Machine-learning estimates, not calculations

Task: estimate the ML-estimated r²SCAN+rVV10 result for α-W(110) on TlSbTe2(10-14) (remark: this method failed a lab check: work of separation).
Answer: work of separation W_sep 2.36 J/m^2

Task: estimate the ML-estimated r²SCAN+rVV10 result for Fm-3m Al(100) on P63/mmc Nb2GaC(10-10).
Answer: work of separation W_sep 2.01 J/m^2

Task: estimate the ML-estimated r²SCAN+rVV10 result for Fd-3m LiZn(100) on I4/mmm TaNi2(001).
Answer: work of separation W_sep 3.57 J/m^2

Q: What does ML-estimated r²SCAN+rVV10 give for Ia-3 Gd2O3(110) on Ama2 Sr2SnS4(100)?
A: The work of separation W_sep is 0.98 J/m^2.

Q: What does ML-estimated r²SCAN+rVV10 give for Ti2C(110) on LuPd(100)?
A: The work of separation W_sep is 3.48 J/m^2.

Q: What does ML-estimated r²SCAN+rVV10 give for cubic PbTiO3(110) on Tb2O2Te(103)?
A: The work of separation W_sep is 1.42 J/m^2.

Q: What does ML-estimated r²SCAN+rVV10 give for LaRu2(111) on Li2Te(111) (remark: this method failed a lab check: work of separation)?
A: The work of separation W_sep is 1.2 J/m^2.

Task: estimate the ML-estimated r²SCAN+rVV10 result for SrMg(100) on ZrRh3(100).
Answer: work of separation W_sep 3.33 J/m^2

Task: estimate the ML-estimated r²SCAN+rVV10 result for I41/amd Sn(110) on I4/mcm CuAl2(101).
Answer: work of separation W_sep 1.64 J/m^2

Task: estimate the ML-estimated r²SCAN+rVV10 result for Y4C5(010) on SrSn2As2(0001).
Answer: work of separation W_sep 1.24 J/m^2

Q: What does ML-estimated r²SCAN+rVV10 give for a Ga(010)/O-terminated PdCoO2(0001) (delafossite structure) stack (remark: this method has passed no lab check, and failed one on pairs that react)?
A: The work of separation W_sep is 3.21 J/m^2.

Task: estimate the ML-estimated r²SCAN+rVV10 result for Cr3C2(001) on NaInS2(10-14) (remark: this method failed a lab check: work of separation).
Answer: work of separation W_sep 2.16 J/m^2

Q: What does ML-estimated r²SCAN+rVV10 give for Fm-3m NbC(100) on P63/mmc GaS(0001) (remark: this method failed a lab check: work of separation)?
A: The work of separation W_sep is 0.61 J/m^2.

Q: What does ML-estimated r²SCAN+rVV10 give for Pnma PtGe(011) on P4/mmm CoPt(101)?
A: The work of separation W_sep is 2.51 J/m^2.

Q: What does ML-estimated r²SCAN+rVV10 give for Pt(111) on TlCl(100) (remark: this method failed a lab check: work of separation)?
A: The work of separation W_sep is 0.82 J/m^2.

Q: What does ML-estimated r²SCAN+rVV10 give for P63/mmc Al5C3N(0001) on Fdd2 PtF4(110)?
A: The work of separation W_sep is 1.81 J/m^2.

Task: estimate the ML-estimated r²SCAN+rVV10 result for ZrW2(110) on cubic GaN(110) (remark: this method failed a lab check: work of separation).
Answer: work of separation W_sep 3.81 J/m^2

Task: estimate the ML-estimated r²SCAN+rVV10 result for Pm-3m PdCu3(100) on Pm-3m SrZrO3(100) (remark: this method failed a lab check: work of separation).
Answer: work of separation W_sep 1.5 J/m^2

Q: What does ML-estimated r²SCAN+rVV10 give for TiC(100) on V3Ge(110)?
A: The work of separation W_sep is 4.05 J/m^2.

Task: estimate the ML-estimated r²SCAN+rVV10 result for NiGe(001) on Pd3Te2(010).
Answer: work of separation W_sep 2.01 J/m^2

Q: What does ML-estimated r²SCAN+rVV10 give for HoTl(110) on IrO2(110)?
A: The work of separation W_sep is 4.21 J/m^2.

Task: estimate the ML-estimated r²SCAN+rVV10 result for RuSb2(010) on Th3N4(0001).
Answer: work of separation W_sep 1.15 J/m^2

Task: estimate the ML-estimated r²SCAN+rVV10 result for MoP(10-10) on GdScO3(001) (remark: this method failed a lab check: work of separation).
Answer: work of separation W_sep 1.39 J/m^2

Task: estimate the ML-estimated r²SCAN+rVV10 result for P63/mcm Zr5Si3(10-10) on Pm-3m Ti3AlN(110).
Answer: work of separation W_sep 4.15 J/m^2

Q: What does ML-estimated r²SCAN+rVV10 give for P63/mmc NbSe2(0001) on R-3m Ti5Al2C3(0001)?
A: The work of separation W_sep is 3.2 J/m^2.

Task: estimate the ML-estimated r²SCAN+rVV10 result for WB(001) on CdTe(100) (remark: this method failed a lab check: work of separation).
Answer: work of separation W_sep 1.25 J/m^2

Q: What does ML-estimated r²SCAN+rVV10 give for Na(100) on Sn(110)?
A: The work of separation W_sep is 1.09 J/m^2.

Q: What does ML-estimated r²SCAN+rVV10 give for Nd2O2Se(0001) on InGaO3(0001)?
A: The work of separation W_sep is 1.23 J/m^2.

Q: What does ML-estimated r²SCAN+rVV10 give for P63/mmc PdTe(0001) on R-3m Bi2Se3(0001) (remark: this method failed a lab check: work of separation)?
A: The work of separation W_sep is 0.83 J/m^2.

Q: What does ML-estimated r²SCAN+rVV10 give for P21/m Ir4Si5(001) on R-3m RbHoSe2(11-20) (remark: this method failed a lab check: work of separation)?
A: The work of separation W_sep is 1.22 J/m^2.

Task: estimate the ML-estimated r²SCAN+rVV10 result for PrMg2(110) on cubic CuI(110) (remark: this method failed a lab check: work of separation).
Answer: work of separation W_sep 1.49 J/m^2

Task: estimate the ML-estimated r²SCAN+rVV10 result for LiPb(01-12) on rhombohedral Ga2O3(01-12) (remark: this method failed a lab check: work of separation).
Answer: work of separation W_sep 1.37 J/m^2